Estimated by a model fitted to DFT

| crystal | space group | system | theory | remark | result |
|---|---|---|---|---|---|
| monoclinic HfO2 | - | Sn on the Hf sublattice and one Ni atom in an interstitial position on neighbouring sites | surrogate HSE06 | - | energy gain upon Sn_Hf(0) + Ni_i(0) → Sn_Hf–Ni_i(0) 0.39 eV |
| 4H-SiC | P63mc | O_C-Na_i pair | ML-estimated HSE06 | - | equilibrium binding energy at the conduction band's bottom 1.01 eV |
| α-Al2O3 | - | Fe_Al-W_Al pair | ML-predicted HSE06 | shallow levels aren't counted | thermodynamic -1/-2 level above the valence band 6.74 eV |
| wurtzite GaN | - | N interstitial beside Ta replacing a Ga atom | ML-HSE06 | - | binding energy (positive if they attract) (Ta_Ga(+2) + N_i(0) → Ta_Ga–N_i(+2)) 0.75 eV |
| wurtzite AlN | - | one Ca atom in place of a host Al atom immediately neighbouring an extra O atom between lattice sites | ML-predicted HSE06 | shallow levels aren't counted | transition level above valence band (+2/+1) 0.04 eV |
| β-Ga2O3 | - | Cu at an interstitial site paired with a single Ag atom replacing Ga at nearest-neighbour distance | ML-estimated HSE06 | - | binding energy (positive if they attract) (between neutral defects) 4.89 eV |